A fitted model's guesses for possibly hypothetical materials

Calculations on rhombohedral Pt2Te3(0001)/tetragonal InGaAs2(100) [zincblende (110)] with ML-r²SCAN+rVV10 (remark: this method failed a lab check) yield a work of separation of 0.34 J/m².
Calculations on hexagonal Ru(0001)/orthorhombic HfTe5(010) with ML-r²SCAN+rVV10 (remark: this method failed a lab check) yield a work of separation of 1.51 J/m².
Calculations on Fm-3m NbC(100) on P42/nmc ZrO2(001) with ML-r²SCAN+rVV10 (remark: this method failed a lab check) yield a work of separation of 1.42 J/m².
Calculations on trigonal MgBr2(0001)/C15 HfMo2(111) with ML-r²SCAN+rVV10 (remark: this method failed a lab check) yield a work of separation of 0.61 J/m².
With ML-r²SCAN+rVV10, we obtain for cubic PbTe(111)/cubic TaN(100) (remark: this method failed a lab check) a work of separation of 0.76 J/m².
Calculations on trigonal SiTe2(01-11)/tetragonal Ca4As2O(001) with ML-r²SCAN+rVV10 (remark: this method failed a lab check) yield a work of separation of 0.59 J/m².
With ML-r²SCAN+rVV10, we obtain for hexagonal C(0001)/β-PbF2(110) (remark: this method failed a lab check) a work of separation of 0.28 J/m².
With ML-r²SCAN+rVV10, we obtain for TiO2(100) [P42/mnm]/tetragonal AgInSe2(101) (remark: this method failed a lab check) a work of separation of 0.37 J/m².
Calculations on orthorhombic YCuS2(100)/cubic HfO2(111) with ML-r²SCAN+rVV10 (remark: this method failed a lab check) yield a work of separation of 0.84 J/m².
With ML-r²SCAN+rVV10, we obtain for P6/mmm NdGa2(10-12) on P-6m2 MoP(10-10) (remark: this method failed a lab check) a work of separation of 2.50 J/m².
Calculations on cubic AlAs(100)/hexagonal TaB2(10-11) with ML-r²SCAN+rVV10 (remark: this method failed a lab check) yield a work of separation of 1.79 J/m².
Calculations on cubic In2O3(100)/cubic Rb2PbCl6(110) with ML-r²SCAN+rVV10 (remark: this method failed a lab check) yield a work of separation of 0.78 J/m².
Calculations on tetragonal Bi2OS2(001)/monoclinic TiS3(001) with ML-r²SCAN+rVV10 (remark: this method failed a lab check) yield a work of separation of 0.33 J/m².
With ML-r²SCAN+rVV10, we obtain for fcc Au(110)/fcc Cu(100) (remark: this method failed a lab check) a work of separation of 2.91 J/m².
Calculations on hexagonal Tc(10-11)/cubic GaP(110) with ML-r²SCAN+rVV10 (remark: this method failed a lab check) yield a work of separation of 3.28 J/m².
With ML-r²SCAN+rVV10, we obtain for orthorhombic SrCaGe(001)/orthorhombic BaSiN2(010) (remark: this method failed a lab check) a work of separation of 0.77 J/m².